Estimates, from a fitted model

# ML-estimated tensile modulus [gigapascals]; ML-estimated Debye temperature [K]; ML-estimated formation enthalpy per atom [eV per atom]; ML-estimated compression modulus [gigapascals]
BaHfAs (Pnma, No. 62) 76 210 -0.97 54
H8SeBr6O2 13 162 -0.60 11.1
Hg3Zr2S7 49 192 -0.98 46.9
MoSiY 170 355 -0.62 115
O2H3N4Zr (P2_1/c, No. 14) 44 362 -0.84 29.8
Mn2Ni0.57Co0.43 190 431 -0.14 109
VGaAu 140 273 -0.20 140
CrNbTa 190 335 -0.05 222
Zr3HI3N2 64 219 -1.40 38.5
Ti3Si0.44Sn0.56C2 300 673 -0.87 169
Li3Nb2C3N2 270 615 -0.68 147
SiMoP 330 613 -0.56 197
HfNbTaZrVC5 (Fm-3m) 450 601 -0.82 260
KZnNi2Sb2 62 227 -0.33 48.1
Sc3Ni3Sb4 150 352 -0.88 101
TiZnSb2Pd2 100 260 -0.60 100
YbCo4Si 180 348 -0.39 156
Dy3Sb0.17Ta0.83O7 210 422 -3.65 151
ZnTiCo2Sb2 150 331 -0.39 115
Zr0.19Ti0.81B2 555 1121 -1.07 245
Ti0.8496Ir0.0354Cr0.112O0.0018 120 345 -0.06 116
Ta0.2Cr0.8N0.97 420 663 -0.79 292
SiPt5 190 233 -0.32 255
Yb0.5Nd0.5 33 133 -0.05 21.7
Ta2.8Nb2.2Si3 (I4/mcm, No. 140) 320 428 -0.63 211
Ti2CSe 260 621 -1.21 172
V7O 170 420 -0.52 189
Zr2Al0.39Pb0.61C 200 405 -0.81 134